| Compound | Space group | Functional | Permittivity at 633 nm (ε2) |
|---|---|---|---|
| orthorhombic RuTaAs | Pnma | ML-r2SCAN | 29.3 |